Q: What does ML-r²SCAN give for CoMn4Al (Cmc21)?
A: The max. atomic-sphere spin moment ms is 3.63 Bohr magnetons.

Q: What does ML-r²SCAN give for Ta6FeTl5 (Immm)?
A: The max. atomic-sphere spin moment ms is 2.28 Bohr magnetons.

Q: What does ML-r2SCAN+U+rVV10 give for Hg2H7MnO8V (P21/c)?
A: The max. atomic-sphere spin moment ms is 4.16 Bohr magnetons.

Task: estimate the ML-r²SCAN result for TaCoIr (P63/mmc).
Answer: max. atomic-sphere spin moment ms 0.94 Bohr magnetons

Task: estimate the ML-r²SCAN result for Ta2Nb18CuSi3C10 (P312).
Answer: max. atomic-sphere spin moment ms 0.20 Bohr magnetons

Task: estimate the ML-r²SCAN result for Sc5Ir4Ga (P4/mmm).
Answer: max. atomic-sphere spin moment ms 0.29 Bohr magnetons

Q: What does ML-r²SCAN give for GeCo2Si2 (I4/mmm)?
A: The max. atomic-sphere spin moment ms is 0.36 Bohr magnetons.

Task: estimate the ML-r2SCAN+U result for MgV2Ge4IrO12 (P21/c).
Answer: max. atomic-sphere spin moment ms 1.44 Bohr magnetons

Q: What does ML-r²SCAN give for ZnFe8Cu2Sn14Pt7 (P2/m)?
A: The max. atomic-sphere spin moment ms is 2.82 Bohr magnetons.

Task: estimate the ML-r2SCAN+U result for ZnCrO(PO4) (C2/c).
Answer: max. atomic-sphere spin moment ms 2.38 Bohr magnetons

Task: estimate the ML-r²SCAN result for Ca2RuO5 (Pnma).
Answer: max. atomic-sphere spin moment ms 0.94 Bohr magnetons

Task: estimate the ML-r2SCAN+U result for MgCuAs2O7 (P21/c).
Answer: max. atomic-sphere spin moment ms 0.76 Bohr magnetons

Q: What does ML-r²SCAN give for Nb5Al12V2 (I4/mcm)?
A: The max. atomic-sphere spin moment ms is 1.06 Bohr magnetons.

Q: What does ML-r2SCAN+U give for FrFeNi9S2O22 (P-3)?
A: The max. atomic-sphere spin moment ms is 3.85 Bohr magnetons.

Q: What does ML-r2SCAN+U give for Sr5Co2F16 (Ccce)?
A: The max. atomic-sphere spin moment ms is 3.17 Bohr magnetons.

Q: What does ML-r2SCAN+rVV10 give for Ga14H14MnN10 (P-1)?
A: The max. atomic-sphere spin moment ms is 4.05 Bohr magnetons.

Task: estimate the ML-r²SCAN result for Dy2Mn3Si5 (P4/mnc) (remark: 4f moments left out).
Answer: max. atomic-sphere spin moment ms 2.39 Bohr magnetons

Q: What does ML-r²SCAN give for CoSnSbPd (C2/m)?
A: The max. atomic-sphere spin moment ms is 0.75 Bohr magnetons.

Q: What does ML-r²SCAN give for RbCrIr4Ru6O24 (P4mm)?
A: The max. atomic-sphere spin moment ms is 1.72 Bohr magnetons.

Q: What does ML-r²SCAN give for Mn2Co5Ge (Pbam)?
A: The max. atomic-sphere spin moment ms is 3.31 Bohr magnetons.

Q: What does ML-r²SCAN give for Co2TiIn (Fm-3m)?
A: The max. atomic-sphere spin moment ms is 1.35 Bohr magnetons.

Q: What does ML-r²SCAN give for MnGa2Pt4C (Imm2)?
A: The max. atomic-sphere spin moment ms is 3.78 Bohr magnetons.

Q: What does ML-r²SCAN give for Cr2IrAl (P21/m)?
A: The max. atomic-sphere spin moment ms is 2.60 Bohr magnetons.

Q: What does ML-r2SCAN+U give for CrTaMoO6 (P-42m)?
A: The max. atomic-sphere spin moment ms is 2.42 Bohr magnetons.

Q: What does ML-r²SCAN give for La2Hf3ZnGa3Cu3Rh (P-62m)?
A: The max. atomic-sphere spin moment ms is 0.20 Bohr magnetons.

Q: What does ML-r²SCAN give for Tb4CoC2 (Cmcm) (remark: 4f moments left out)?
A: The max. atomic-sphere spin moment ms is 1.19 Bohr magnetons.

Q: What does ML-r²SCAN give for LaCoSb (F-43m)?
A: The max. atomic-sphere spin moment ms is 1.47 Bohr magnetons.

Task: estimate the ML-r²SCAN result for CrPd5Se (P4/mmm).
Answer: max. atomic-sphere spin moment ms 3.52 Bohr magnetons

Q: What does ML-r2SCAN+rVV10 give for Ti5Co7Ge7W2N7O23 (Amm2)?
A: The max. atomic-sphere spin moment ms is 2.37 Bohr magnetons.

Task: estimate the ML-r2SCAN+U result for Ba6LuNb2Cr6Sb3O18 (P4/mmm).
Answer: max. atomic-sphere spin moment ms 2.77 Bohr magnetons

Task: estimate the ML-r2SCAN+U result for Hf3V6O19 (P63/m).
Answer: max. atomic-sphere spin moment ms 0.78 Bohr magnetons

Q: What does ML-r²SCAN give for Zr2Ge3Co (R-3m)?
A: The max. atomic-sphere spin moment ms is 0.86 Bohr magnetons.